Values estimated by a neural network for known or invented materials (not calculations):

formula & space group & case & method & remark & result \\
\hline
Th5Ge3 & P63/mcm & (10-12) surface & ML-r2SCAN+rVV10 & - & E$_{surf}$ 1.35 J/m² \\
Rb2Ag2SiO4 & Pbca & - & ML-r²SCAN & - & E$_{form}$ -1.69 eV per atom \\
P41212 SiO2(001) on Pnma SrTa2O6(001) & - & - & ML-r2SCAN+rVV10 with HSE06 band edges & - & valence band offset E$_{v}$(film) − E$_{v}$(substrate) -0.85 eV \\
Mg$_{2}$HfO$_{4}$ & I4/mmm & substitutional Ni impurity at the Hf site & ML-r2SCAN with HSE06 band edges & further charges may be stable & (0/1−) thermodynamic transition level above the valence band edge 1.41 eV \\
Y2HoSi6Ag6 & I4/mmm & - & ML-r²SCAN & - & resistivity ρ at 300 K 22.2 μΩ cm \\
(13$\bar{4}$1)-oriented Ba$_{2}$VIrO$_{6}$ surface & R$\bar{3}$ & - & ML-r²SCAN & - & E$_{surf}$ 1.07 J/m² \\
LaYRhGe & Amm2 & neutral Y vacancy, Y-rich & ML-r2SCAN+rVV10 & - & E$_{f}$ 3.18 eV \\
In0.75Al0.25P/Al0.625Ga0.375As0.5625P0.4375 on In0.625Al0.375As(001) & - & - & ML-HSE06 + SOC & this method failed a lab check & valence band offset E$_{v}$(first layer) − E$_{v}$(second layer) -0.25 eV \\